Surrogate-model predictions

Formula  Functional  Remark  Interfacial work of separation [J/m²]
Pm-3n Nb3Sn(110) on Pn-3m Cu2O(110)  ML-estimated r2SCAN+rVV10  this method failed a lab check: work of separation  3.86
cubic TiIr<sub>3</sub>(110)/monoclinic PbTi<sub>3</sub>O<sub>7</sub>(100)  ML-estimated r2SCAN+rVV10  this method failed a lab check: work of separation  1.95
fcc Cu(100)/rhombohedral YOF(0001)  ML-estimated r2SCAN+rVV10  this method failed a lab check: work of separation  0.47
Pm-3m PdCu3(100) on Pnma BaBr2(100)  ML-estimated r2SCAN+rVV10  this method failed a lab check: work of separation  0.61
P63/mmc Ta3AlC2(0001) on F-43m InSb(111)A  ML-estimated r2SCAN+rVV10  this method failed a lab check: work of separation  2.9
P212121 BeO2H2(011) on P42/mnm GeO2(100)  ML-estimated r2SCAN+rVV10  -  1.11
orthorhombic Rb<sub>2</sub>PtS<sub>2</sub>(011)/rhombohedral NaInSe<sub>2</sub>(10-11)  ML-estimated r2SCAN+rVV10  -  0.49
Pnma TiB(001) on Fm-3m NiO(100)  ML-estimated r2SCAN+rVV10  this method failed a lab check: work of separation  2.79